Estimated by a model fitted to DFT

estimated HSE06 gives a pair made of an In-on-Zr substitution and an Al-on-Zr substitution in monoclinic zirconium oxide (space group P2_1/c) (remark: shallow levels aren't counted) a trap level Et − Ev (0/2-) of 1.51 eV.
ML-HSE06 gives a pair made of an O vacancy and a Nb-on-Sn substitution in romarchite (stannous oxide) (remark: shallow levels aren't counted) a trap level Et − Ev (3+/+) of 0.09 eV.
ML-predicted HSE06 gives a pair made of a N interstitial and an As-on-N substitution in aluminium nitride (AlN) (remark: shallow levels aren't counted) a trap level Et − Ev (3+/2+) of 0.95 eV.
ML-HSE06 gives a pair made of F at an interstitial site and a Sc-on-Ga substitution in beta-gallia (space group C2/m) (remark: shallow levels aren't counted) a trap level Et − Ev (+/0) of 0.49 eV.
surrogate HSE06 predicts that Sc on Zr's site next to interstitial Hf in HfZrO4 (space group Pc) (an ordered alloy) (remark: shallow levels aren't counted) has a trap level Et − Ev (0/-) of 4.73 eV.
ML-HSE06 predicts that a pair made of Cr at an interstitial site and a S-on-O substitution in hexagonal lanthanum(III) oxide (space group P-3m1) (remark: shallow levels aren't counted) has a trap level Et − Ev (2+/+) of 2.93 eV.
estimated HSE06 predicts that a pair made of Na at an interstitial site and Cu at an interstitial site in elemental silicon (Si) (remark: shallow levels aren't counted) has a trap level Et − Ev (+/0) of 0.95 eV.
ML-estimated HSE06 gives a pair made of a Sb-on-C substitution and a Be-on-Si substitution in 4H-carborundum (remark: shallow levels aren't counted) a trap level Et − Ev (0/-) of 1.35 eV.
ML-HSE06 predicts that a pair made of a Mn-on-Al substitution and a C-on-Al substitution in sapphire (aluminium oxide) (remark: shallow levels aren't counted) has a trap level Et − Ev (2+/+) of 1.89 eV.
ML-estimated HSE06 predicts that a pair made of a K-on-Hf substitution and a Ca-on-Hf substitution in hafnium dioxide (HfO2) (space group Pca2_1) (remark: shallow levels aren't counted) has a trap level Et − Ev (0/-) of 1.04 eV.
ML-predicted HSE06 predicts that a pair made of a Zn-on-Ga substitution and a Ca-on-Ga substitution in gallium(III) phosphide (GaP) (remark: shallow levels aren't counted) has a trap level Et − Ev (0/-) of 0.08 eV.
estimated HSE06 predicts that Ta on W's site next to Zn on W's site in 2H-WSe2 (space group P63/mmc) (remark: shallow levels aren't counted) has a trap level Et − Ev (-/2-) of 0.84 eV.